Estimates, from a fitted model

compound | ML-estimated melting point T_m [K]
Cs6NdCdBr11: 925
F$_2$: 78.0
manganese boride Mn$_7$B: 1465
Al$_7$BO$_{12}$: 1933
AgS$_{0.8}$Se$_{0.2}$: 895
MgAu$_2$ intermetallic: 1314
K3LaI6: 825
SbC: 1334